Estimated by a model fitted to DFT

HfSiS(001) covered by hexagonal Co(0001) by ML-predicted r2SCAN+rVV10 → W_sep 1.69 J m⁻²
WSi2(101) with a Fe(110) overlayer by ML-predicted r2SCAN+rVV10 (remark: this method has passed no lab check, and failed one on pairs that react) → W_sep 4.29 J m⁻²